Q: What does ML-GW (G0W0 from r2SCAN) give for N6OP4 (space group Pnnm, no. 58)?
A: The estimated band gap is 7.18 eV.